Source of all values: a machine-learned model estimating the named method's output, not calculations or measurements. Some random noise has been added.

As for rutile GeO2 with substitutional Bi on the Ge site sitting right next to Ru at a site normally held by Ge, the pairing energy (isolated neutral defects minus neutral pair, positive if bound) with ML-HSE06 comes out at about 2.7 eV.
ML-HSE06 association energy (energy released on pairing, with all species neutral) for the 1NN complex of one Br atom in place of a host Ge atom with one La atom in place of a host Si atom in SiGe (F-43m): 3.8 eV.
For NiAl(110) in contact with TiB(210) (FeB structure) across an interface containing 7.7 atoms/nm² of C (remark: this method has passed no lab check, and failed one on pairs that react), the ML-r2SCAN+rVV10 relaxed work of adhesion is about 2.42 J/m2.
In ML-r2SCAN+rVV10, the work of separation (relaxed separated slabs minus the joined interface, per unit area, with the impurity on its preferred side) associated with O-ended PtCoO2(0001) (delafossite structure) coated with Au(111), with 6.3 atoms of O per square nanometre at the boundary (remark: this method has passed no lab check, and failed one on pairs that react) is about 0.90 J/m2.
Density functional theory with ML-r2SCAN puts the relaxed work of separation for the Rh(111)/MgO(110) (rock salt structure) stack with F impurities at 4.8e14 cm⁻² between the layers (remark: not checked against measurements) at 1.4 J/m2.
At the ML-r2SCAN level, the interface segregation energy (referenced to the dopant inside the semiconductor, negative if the best interface site attracts it) for Ge on the Si sublattice at an interface site in the W/Si(111) stack (remark: an idealized interface) is 0.2 eV.
